# A fitted model's guesses for possibly hypothetical materials (not simulated directly)

| crystal | theory | remark | energy of formation per atom [eV per atom] |
|---|---|---|---|
| amorphous La52As43Ti5 oxide | ML-DFT (r2SCAN) | a learned potential made the glass | -2.9 |